Predictions of a model fitted to DFT for materials that may not exist (not first-principles results)

Calculations on Sn2Ag3Li3 (R3m) with ML-DFT-r2SCAN yield a shear modulus G of 21.5 GPa.

With ML-r2SCAN with HSE06 band edges, we obtain for the YRh/InGaP2 (110) interface (remark: this method failed a lab check) an n-type barrier height of 0.69 eV.

With ML-r2SCAN+rVV10, we obtain for P63/mmc Na3P(0001) on I-43d Bi4Ge3O12(110) (remark: this method failed a lab check) an interface separation energy of 1.36 J/m^2.

Calculations on P6/mmm HfB2(10-11) on Pnma LaYO3(100) with ML-r2SCAN+rVV10 with HSE06 band edges (remark: this method failed a lab check) yield an n-type barrier height of 2.47 eV.